Estimates for ideal, clean interfaces

According to ML-predicted r²SCAN+rVV10, hexagonal PtSn(10-10) on top of tetragonal TiAl(110) has a work of separation of 2.45 J/m².
At the ML-predicted r²SCAN+rVV10 level, orthorhombic Nb3B4(001) on top of orthorhombic ZnSiN2(010) (remark: this method failed a lab check: work of separation) shows a work of separation of 2.87 J/m².
At the ML-predicted r²SCAN+rVV10 level, tetragonal Zr3Si(110) on top of C15 HfMo2(110) shows a work of separation of 4.55 J/m².
According to ML-predicted r²SCAN+rVV10, cubic Rb2Te(110) on top of rhombohedral NaLuS2(10-14) has a work of separation of 0.33 J/m².
At the ML-predicted r²SCAN+rVV10 level, Fm-3m Pt(100) on Cmce Bi2TeO6(010) (remark: this method failed a lab check: work of separation) shows a work of separation of 1.78 J/m².
According to ML-predicted r²SCAN+rVV10, the interface between Re(0001) and ThO2(110) (remark: this method failed a lab check: a work of adhesion's change between two substrates) has a work of separation of 1.29 J/m².
At the ML-predicted r²SCAN+rVV10 level, orthorhombic PdS2(001) on top of orthorhombic BaAu2P4(001) shows a work of separation of 0.45 J/m².
At the ML-predicted r²SCAN+rVV10 level, Fm-3m YSb(100) on P63/mmc Ti2GaC(0001) shows a work of separation of 2.55 J/m².
According to ML-predicted r²SCAN+rVV10, Pm-3m SrTl(110) on R3m MoS2(0001) (remark: this method failed a lab check: work of separation) has a work of separation of 0.93 J/m².
At the ML-predicted r²SCAN+rVV10 level, cubic SiGe(110) on top of rhombohedral LaAlO3(01-12) shows a work of separation of 1.16 J/m².
At the ML-predicted r²SCAN+rVV10 level, orthorhombic PtGe2(010) on top of orthorhombic Sn2S3(001) (remark: this method failed a lab check: work of separation) shows a work of separation of 0.6 J/m².
According to ML-predicted r²SCAN+rVV10, P6/mmm YSi2(10-10) on I-42d MgGeP2(001) (remark: this method failed a lab check: work of separation) has a work of separation of 1.75 J/m².